According to ML-r2SCAN, a pair of Ga_Ca and Ca_Ga antisite defects in Ca₂Pt₅Ga [P4₃32] (charge: 0) has a formation energy of a pair of neighbouring anti-site defects of 1.92 eV.